CuInTeS in #9, (010) surface plane, from the bulk band edges / ML-r²SCAN / electron affinity: 4.55 eV